Rb2CdO2 (space group Pbcn) | ML-r2SCAN | mean electron effective mass: 0.4 electron masses